Values estimated by a neural network for possibly hypothetical materials

We ran ML-r2SCAN on NaGdO2 (space group I4_1/amd) and found that its electronic permittivity is 3.63.
We ran ML-HSE06 on CaNi(CO3)2 (space group R-3) and found that its electronic permittivity is 2.90.
When KLiP2O6 (space group C2) is calculated with ML-HSE06, the electronic permittivity is 2.22.
We ran ML-HSE06 on NiSiN2 (space group P4_2/mmc) and found that its electronic permittivity is 5.64.
When CuGeTeO6 (space group C2/c) is calculated with ML-r2SCAN and HSE06, the electronic permittivity is 3.87.
When K2BaTe2 (space group R-3m) is calculated with ML-r2SCAN, the electronic permittivity by r2SCAN is 4.19.
We ran ML-r2SCAN on CaMgIn4Se4S4 (space group F-43m) and found that its electronic permittivity by r2SCAN is 6.33.
When BaVGeO6 (space group Pbam) is calculated with ML-HSE06, the electronic permittivity is 4.19.
When AgBIO4F (space group C2/m) is calculated with ML-HSE06, the electronic permittivity is 3.29.
We ran ML-r2SCAN and r2SCAN+rVV10 on Si2Se3 (space group R-3) and found that its electronic permittivity is 5.42.
We ran ML-HSE06, on the structure from r2SCAN+U on lead tungsten oxide (space group P-1) and found that its electronic permittivity in HSE06 is 4.60.
When AlMoBO6 (space group P4_2nm) is calculated with ML-HSE06, the electronic permittivity is 4.88.
When In3Al8AsP12 (space group C222) is calculated with ML-r2SCAN, the electronic permittivity by r2SCAN is 9.0.
We ran ML-HSE06 on H8NF5 (space group P-31c) and found that its electronic permittivity is 1.86.
When Na3LaBr6 (space group R-3) is calculated with ML-HSE06, the electronic permittivity is 2.86.
When Sm2SrIrO6 (space group P2_1/c) is calculated with ML-PBEsol+U, the electronic permittivity is 6.07.